Provenance: each value below was estimated by a machine-learned model emulating the named method, and none was calculated or measured. Some random noise has been added.

The ML-estimated HSE06 number for the binding energy (cost of moving the two defects far apart, all species neutral) of interstitial Zn paired with substitutional Ca at nearest-neighbour distance in silicon is 3.1 eV.
The entry for the Pd_i defect next to Mo occupying one Ge site in germanium records the ML-estimated HSE06 binding energy (separated minus paired, all defects neutral) as 1.1 eV.
For reference, the ML-estimated HSE06 attachment energy (one extra neutral interstitial joining a neutral cluster, positive if bound) for the S interstitial bound to the vacancy-centred GaV cluster in Si is 5.4 eV.
ML-estimated HSE06 puts the stepwise interstitial binding energy for an extra Ru atom between lattice sites bound to a cluster of one Bi substituted next to a vacancy in Si (remark: all defects neutral) at 3.04 eV.
For reference, the ML-estimated HSE06 defect binding energy (pair and separate parts all uncharged, positive means bound) for the 1NN complex of substitutional Ni on the Si site with a single Pd interstitial in SiGe is about 1.1 eV.
Turning to one Na atom in an interstitial position added to the vacancy-centred Si4V cluster in germanium (remark: all defects neutral), the ML-estimated HSE06 stepwise interstitial binding energy amounts to 1.3 eV.
The ML-estimated HSE06 number for the pair binding energy (neutral charge states, negative if unbound) of a pair of adjacent defects in SiGe, ordered as zinc blende (the real alloy is random) comprising Au on the Ge sublattice and the Pt interstitial is about 1.2 eV.
The complex binding energy (sum of the two neutral formation energies minus that of the neutral pair) for the first-neighbour pair formed by the Re-on-Si substitution and an interstitial Au atom in silicon, according to ML-estimated HSE06, is about 1.5 eV.
ML-estimated HSE06 puts the complex binding energy (sum of the two neutral formation energies minus that of the neutral pair) for the Nb-on-Si substitution next to substitutional In on the Si site in silicon at 1.9 eV.
The short answer is that the ML-estimated HSE06 binding energy (cost of moving the two defects far apart, all species neutral) for a complex of P substituting for Si and substitutional Ag on the Si site at nearest-neighbour separation in SiGe, ordered as zinc blende (the real alloy is random) is 1.1 eV.
With the ML-estimated HSE06 functional, the interstitial detachment energy (cost of moving the added interstitial far from the cluster, all species neutral) for a single B interstitial added to a monovacancy with four P substituted in its first shell in germanium works out to 2.9 eV.
The entry for an extra H atom between lattice sites adjacent to vanadium on the Ge sublattice in germanium records the ML-estimated HSE06 association energy (energy released on pairing, with all species neutral) as 1.50 eV.
The neutral-state binding energy for SiGe, ordered as zinc blende (the real alloy is random) with one Al atom in an interstitial position sitting right next to H substituting for Ge, according to ML-estimated HSE06, is about 4.5 eV.
Our ML-estimated HSE06 estimate of the pair binding energy for a pair of adjacent defects in Ge (Fd-3m) comprising the Sb_Ge substitutional defect and the H interstitial (remark: all defects neutral) is 0.3 eV.
Note that the ML-estimated HSE06 neutral binding energy (referenced to the two isolated neutral defects, positive if pairing is favoured) for the nearest-neighbour pair of Na at an interstitial site and Ti at an interstitial site in Ge is 1.00 eV.
The ML-estimated HSE06 data give the pair stabilization energy (energy saved by combining two neutral defects into a neutral complex) for Ge (Fd-3m) with Hf on the Ge sublattice sitting right next to Br substituting for Ge as about 2.3 eV.
Method: ML-estimated HSE06; property: capture energy (drop in energy on adding one neutral interstitial to the neutral cluster); structure: Pt at an interstitial site bound to a cluster of two Ge substituted next to a vacancy in silicon; value: 4.4 eV.
ML-estimated HSE06 puts the complex binding energy (sum of the two neutral formation energies minus that of the neutral pair) for an extra W atom between lattice sites and Sb occupying one Ge site in adjacent positions in the SiGe, ordered as zinc blende (the real alloy is random) lattice at 0.0 eV.
